Estimated by a model fitted to DFT

- Pm(0001) on top of V3Sn(111): estimated r2SCAN+rVV10 work of separation 3.22 J/m²
- NiAs(10-11) on top of Ni5Ge3(100): estimated r2SCAN+rVV10 work of separation 2.83 J/m²
- BeTe(110) on top of LaGaO3(100): estimated r2SCAN+rVV10 work of separation 1.78 J/m²
- Ce(001) on top of orthorhombic perovskite-structured LaInO3(100): estimated r2SCAN+rVV10 (remark: this method failed a lab check: a work of adhesion's change between two substrates) work of separation 2.81 J/m²
- Pd(110) on top of InI(010): estimated r2SCAN+rVV10 (remark: this method failed a lab check: work of separation) work of separation 1.95 J/m²
- Hf5Si3(0001) on top of CaAg(010): estimated r2SCAN+rVV10 work of separation 1.88 J/m²
- C2/m Pt3Si(10-1) on F-43m InSb(110): estimated r2SCAN+rVV10 (remark: this method failed a lab check: work of separation) work of separation 1.71 J/m²
- Pm-3m SrTl(110) on P4/mbm Nb3Si2(110): estimated r2SCAN+rVV10 work of separation 2.51 J/m²